ML-r²SCAN gives BaCaSi (Pnma) a vibrational free energy (600 K) of -193 meV/atom.

ML-r²SCAN gives Ba2ZnSi2 (P4/mmm) a resistivity times mean free path of 34.4 ×10⁻¹⁶ Ω m².

ML-DD-r2SCANH with spin-orbit coupling gives LiAl4In3Se6O2 (P63/mmc) an excess of the least direct gap over the band gap by DD-r2SCANH of 0.157 eV.

ML-r²SCAN predicts that Mg2ZrZn9 (R-3m) has an absorption of a small sphere in water (400 to 700 nm) of 9.4 μm²/μm³.

ML-r²SCAN predicts that the (001) facet of SrSnOTe (Pnma) (from the bulk band edges) has an electron affinity of 3.26 eV.

ML-r²SCAN predicts that Ag2Au2Zn7 (Imm2) has a Debye temperature of 228 K.

ML-r²SCAN gives Na2Sr9Co24B22Rh4 (C2/m) a hydrostatic bulk modulus of 90 GPa.

ML-r2SCAN+rVV10 with HSE06 band edges gives a cubic CdSe(111)A/Cs2GeF6(110) junction a conduction offset (film less substrate) of -2.26 eV.